These calculated values have been blurred a little, so none is exact

According to approximate r2SCAN, Pd atom at an interstitial site carrying total charge +2 in monoclinic ZrO2 has a diffusion barrier (within the (1 0 0) plane) of 3.12 eV.
According to approximate r2SCAN, the Cl_O-V_O pair with charge +3 in θ-Al2O3 has an activation energy for migration (along [0 1 0]) of 1.92 eV.
At the approximate r2SCAN level, migration of interstitial indium in AlAs in F-43m (zinc-blende, charge +3) shows a migration barrier (in all three dimensions) of 1.65 eV.
According to approximate r2SCAN, Zr on interstitial sites with charge +1 in zinc-blende ZnTe (unpaired electrons: 3) (remark: The search reached its limit of time before it had tried every likely hop, so a lower path is likelier than usual; If the spin changes on the way, to 1 unpaired electrons, the barrier in r2SCAN could be as low as 1.38 eV) has a migration enthalpy (in all three dimensions) of 2.12 eV.